{"formula": "InAs/CdS0.5625Se0.4375 on InAs(001)", "xc": "ML-HSE06+SOC", "predicted band gap of InAs [eV]": 0.302}
{"formula": "tetragonal Mg5Cu4Al", "sg": "P4/mmm", "xc": "ML-r2SCAN", "reflectance at a wavelength of 450 nm [%]": 82.5}
{"formula": "Cmcm BaPd(010)/R-3m Bi2Te2Se(0001) junction", "xc": "ML-r2SCAN+rVV10", "interfacial dipole energy [eV]": -2.04}
{"formula": "orthorhombic La13Ga2Te6As3", "sg": "Cmmm", "xc": "ML-r2SCAN+rVV10", "real part of the relative permittivity at 633 nm": 2.0}
{"formula": "orthorhombic Tl3MoPt11", "sg": "Pmna", "xc": "ML-r2SCAN", "visible transmittance T_vis at a film thickness of 10 nm [%]": 12.2}
{"formula": "tetragonal Ta4FePd", "sg": "P4/mcc", "xc": "ML-r2SCAN", "energy of the lowest-lying plasmon [eV]": 19.1}
{"formula": "hexagonal PrPdSi", "sg": "P63/mmc", "xc": "ML-r2SCAN", "imaginary dielectric function ε2(633 nm)": 8.9}
{"formula": "monoclinic Zn2Ge2AsP3", "sg": "C2", "case": "Li-for-Zn substitution, in the growth that favours it most", "xc": "ML-r2SCAN with HSE06 band edges", "remark": "further charges may be stable", "E_f(q = +1, EF = E_VBM) [eV]": 1.87}